Q: What does ML-r2SCAN give for Pt2RhTi3 [P4/mmm]?
A: The plasma frequency is 4.7 eV.

Task: estimate the ML-r2SCAN+rVV10 result for ZnRbKBr4 [P2_1/m].
Answer: electron effective mass 0.4 electron masses

Q: What does ML-HSE06 give for La3Bi6Br8N3Cl4O12 [C2/c]?
A: The predicted band gap is 3.8 eV.

Task: estimate the ML-r2SCANh result for CaAg2GeSe4 [I-4] (remark: without LO-TO splitting).
Answer: highest zone-center phonon 276 cm⁻¹